Approximate values from a learned model (not calculations).

ML-r2SCAN+rVV10 run on Ba2YScGe4Br18 [P1] finished: hole mass = 2.2 m_e
ML-DFT-r2SCAN run on SiO2/HfO2 (amorphous, oxide dipole layer with Al/Gd = 75/25) (remark: a learned potential made the glass; this method failed a lab check; the HfO2 is largely crystalline) finished: shift in threshold voltage = -0.05 V
ML-DFT-r2SCAN run on K2Hf3O8 [Pmmn] finished: static dielectric constant κ = 10
ML-DFT-r2SCAN run on Si4Ni5Al [Cmmm], (131)-oriented surface finished: work function φ = 4.8 eV
an ML model of a dielectric-dependent hybrid+SOC run on BiGaO3/SrSnO3 heterojunction on Ba0.5Pb0.5SnO3(001) (remark: this method failed a lab check) finished: ΔE_v (first layer relative to the second layer) = 1.4 eV
ML-DFT-HSE06 run on In2CCl2 [P-3m1], native C interstitial (C_i) (remark: further charges may be stable) finished: donor level (1+/0) above E_v = 1.5 eV
ML-DFT-HSE06 run on CoMgO3 [Pba2] finished: enthalpy of formation = -1.7 eV/atom
ML-HSE06+SOC run on In0.25Al0.375Ga0.375As/Al0.1875In0.8125As heterojunction on InP(001) (remark: this method failed a lab check) finished: ΔE_c (second layer relative to the first layer) = -0.4 eV
ML-DFT-HSE06 run on BiLiGaKO4 [P2/c] finished: predicted band gap = 3.8 eV
ML-r2SCAN+rVV10 run on RuAl(110) on Al-ended Ti3AlC2(0001) (312 MAX structure) (remark: this method failed a lab check) finished: interfacial cleavage energy = 4.0 J m⁻²
ML-DFT-r2SCAN run on Mo2Si [Fddd], (101)-oriented surface finished: surface energy σ = 2.6 J m⁻²
ML-r2SCAN+rVV10 run on WSSe monolayer (Se side down) contacted by Cu3Au (111) finished: work per unit area to rigidly separate the interface = 0.6 J m⁻²